Estimated by a model fitted to DFT

According to estimated HSE, Y on Hf's site next to interstitial Co in monoclinic HfO2 (P21/c) has a binding energy Eb for Y(Hf)^- + Co(i)^0 ⇌ (Y(Hf)–Co(i))^- (positive = bound) of 0.22 eV.